cubic ZrIr3(110)/trigonal SrMg2Bi2(0001) junction / ML-r2SCAN+rVV10 (remark: this method failed a lab check) / work of separation: 2.90 J/m²
MgY2C2 [I4/mmm] / ML-DFT-r2SCAN (remark: without LO-TO splitting) / top optical phonon: 602 cm⁻¹
amorphous Si65C22O13 (density 2.239 g/cm³) / ML-r2SCAN+rVV10 (remark: a learned potential made the glass) / Young's modulus: 118 GPa
Na3SbOSe3 [R-3c] / ML-DFT-r2SCAN / hole mass: 1.85 m_e
ZnCoTeSe [P-1], temperature: 300 / ML-DFT-r2SCAN / mean lattice thermal conductivity with one isotope of each element at 300 K by the Boltzmann equation in r2SCAN: 7.2 W/(m K)
junction between InAsP (62.5% P) and In0.875Ga0.125As0.6875P0.3125, pseudomorphic on GaSb(110) / ML-HSE06 with spin–orbit coupling (remark: this method failed a lab check) / electron barrier from the first layer into the second: -0.13 eV
Hf(0001) contact to single-layer arsenene / ML-r2SCAN+rVV10 with HSE06 band edges (remark: this method failed a lab check) / electron barrier: 1.07 eV
P21/m HfTe3(001) on I-42d ZnCN2(110), fit 2 / ML-r2SCAN+rVV10 with HSE06 band edges (remark: this method failed a lab check) / electron barrier: 3.20 eV
junction between β-AlIn0.25Ga0.75O3 and β-(Al0.75Ga0.25)2O3, pseudomorphic on β-Al1.5Ga0.5O3(−201) / an ML model of a dielectric-dependent hybrid with spin–orbit coupling (remark: this method failed a lab check) / hole barrier from the first layer into the second: 0.44 eV
IrSm2K2O7 [R-3c] / ML-DFT-r2SCAN / hole mass: 9.7 m_e
ordered SnTe0.5S0.5 [P4/mmm] / ML-r2SCAN+rVV10 / bulk modulus: 55 GPa
junction between SiSn (12.5% Sn) and AlAsSb (18.75% Sb), pseudomorphic on InP(001) / ML-HSE06 with spin–orbit coupling (remark: this method failed a lab check) / electron barrier from the first layer into the second: 0.54 eV
a-As0.07Sb0.26Te0.18Se0.49 / ML-r2SCAN+D3 (remark: a learned potential made the glass) / estimated gap without tail states: 1.16 eV
a-As0.35Sb0.23Se0.42 / ML-r2SCAN+rVV10 (remark: a learned potential made the glass) / density: 4.98 g/cm³
AlCu2Ti5 (1 0 0) surface [I4/mmm] / ML-DFT-r2SCAN / work function: 4.05 eV
face-centered cubic Al(110)/rhombohedral KYS2(10-14) / ML-r2SCAN+rVV10 with HSE06 band edges (remark: this method failed a lab check) / electron barrier: 0.69 eV
wurtzite-stannite HgCu2SiS4, Li at the Hg position, growth conditions giving the lowest defect formation energy / ML-r2SCAN with HSE06 band edges (remark: further charges may be stable) / formation energy with Fermi level in mid gap: -0.03 eV
BaAg2O2 [I41/amd], Sr on Ag's site / ML-DFT-HSE06 (remark: further charges may be stable) / transition level above valence band (+1/0): 2.78 eV
V3Si/c-BN(001) Schottky junction / ML-r2SCAN with HSE06 band edges (remark: this method failed a lab check) / electron barrier: 3.18 eV
cubic VN(100)/stannite-type Cu2CdSnTe4(101) / ML-r2SCAN+rVV10 with HSE06 band edges (remark: this method failed a lab check) / electron barrier: 0.16 eV
LaScSe3 [R3m], Se-on-La antisite defect / ML-r2SCAN+rVV10 with HSE06 band edges (remark: further charges may be stable) / transition level above valence band (0/-1): 0.54 eV
a-Nb0.42Bi0.34Pb0.24O1.8 / ML-r2SCAN+rVV10 (remark: a learned potential made the glass) / formation energy: -2.15 eV/atom
junction between K0.5Ag0.5NbO3 and PbTiO3, pseudomorphic on SrSn0.5Ti0.5O3(001) / an ML model of a dielectric-dependent hybrid with spin–orbit coupling (remark: this method failed a lab check) / hole barrier from the first layer into the second: -0.70 eV
Rh2Mn [Cm], neutral Mn-site vacancy, in the manganese-rich limit / ML-DFT-r2SCAN / defect formation energy: 2.36 eV
monolayer ZrSe3 on Ag(111) / ML-r2SCAN+rVV10 with HSE06 band edges (remark: this method failed a lab check) / electron barrier: 0.32 eV
Co9Si5Sn5Ir6 [C2/c] / ML-DFT-r2SCAN / plasma frequency: 2.16 eV
MgHf2Ge3 (1 1 5) surface [Amm2] / ML-DFT-r2SCAN / surface energy: 1.17 J/m²
orthorhombic BaCu2S2(001) grown on B1 LiF(100), lattice match 2 / ML-r2SCAN+rVV10 with HSE06 band edges / valence offset (film less substrate): 5.23 eV
RuNd3O7 [Amm2] / ML-DFT-r2SCAN / static permittivity: 26.2
a-Sn0.63Ga0.26Sr0.11O1.76 / ML-r2SCAN+rVV10 (remark: a learned potential made the glass) / formation energy: -1.93 eV/atom
a-Te0.86W0.14O2.14 / ML-r2SCAN with HSE06's shift (remark: a learned potential made the glass; this method failed a lab check) / estimated Tauc gap: 3.51 eV
TaGaSrO5 [C2/c], Nd at the Sr position, growth conditions giving the lowest defect formation energy / ML-r2SCAN with HSE06 band edges (remark: further charges may be stable) / formation energy with Fermi level in mid gap: -0.75 eV